Surrogate-model predictions

estimated r²SCAN predicts that migration of the Sn$_\text{C}$–V$_\text{C}$ pair in 4H-carborundum [P6$_3$mc, No. 186] (q = -1) has a migration barrier of 4.97 eV. ML-predicted r²SCAN gives interstitial Ti diffusion in monoclinic hafnium dioxide [P2$_1$/c, No. 14] (q = +1) a migration barrier of 2.88 eV. ML-HSE06 gives a pair made of an As substitutional on Ga and a Cd substitutional on Ga in wurtzite gallium mononitride (remark: shallow levels aren't counted) a transition level above valence band (+1/-1) of 2.94 eV. ML-predicted HSE06 predicts that interstitial Cl next to interstitial H in monoclinic ZrO2 [P21/c] has a binding energy (positive if they attract) (Cl_i(+2) + H_i(+1) → Cl_i–H_i(+3)) of -0.04 eV.